Surrogate-model predictions

ML-estimated r2SCAN+rVV10 predicts that P4/nmm BiOBr(001)/P4/nmm PbClF(001) has a work of separation (WoS) of 0.4 J/m^2.
ML-estimated r2SCAN+rVV10 gives Pm-3m PrCd(100) on I-42m Cu2ZnGeSe4(101) (remark: this method failed a lab check: work of separation) a work of separation (WoS) of 3.1 J/m^2.
ML-estimated r2SCAN+rVV10 gives Fm-3m NiSi$_2$(111)/Fm-3m Co(111) a work of separation (WoS) of 3.5 J/m^2.
ML-estimated r2SCAN+rVV10 predicts that Fm-3m Ni(110)/Pm-3m BaZrO$_3$(110) (remark: this method failed a lab check: work of separation) has a work of separation (WoS) of 1.8 J/m^2.